ML estimates for possibly hypothetical materials:

ML-r2SCAN run on Y-Zn-Rh compound Y2Zn5Rh in P4mm finished: plasma frequency ωp = 4.25 eV
ML-r2SCAN run on OsIrGeSb7 in Pc finished: high-frequency dielectric constant ε∞ (r2SCAN) = 22.9
ML-r²SCAN+rVV10 run on V-terminated trivanadium silicide (001)–cobalt(0001) interface (remark: this method failed a lab check) finished: ideal work of separation = 4.34 J/m^2
an ML model of a dielectric-dependent hybrid + spin-orbit coupling run on YxBi1−xInO3 (x = 0.5)/barium titanate heterostructure on a (001) BaSnO3 substrate (remark: this method failed a lab check) finished: conduction band discontinuity ΔEc (positive if higher in BaTiO3) = -1.51 eV
ML-r²SCAN on a learned potential's paths run on AlYO3 in Pnma, O migration by the vacancy mechanism, charge: -2, path: the easiest finished: migration energy ΔEm = 0.62 eV
ML-r²SCAN with hybrid band edges run on film of a-Zr0.6Sn0.4O2 on InGaAs2 (remark: a learned potential made the glass; this method failed a lab check) finished: conduction band discontinuity (Zr0.6Sn0.4O2 minus InGaAs2) = 1.30 eV
ML-r2SCAN run on Sr7Ta7Pb2S24 (strontium tantalum lead sulfide) in P6/mmm finished: formation energy = -1.57 eV atom⁻¹
ML-r²SCAN+rVV10 run on Sc-Ti-Co-Ir compound Sc16Ti6CoIr in P3m1 finished: formation energy = -0.05 eV atom⁻¹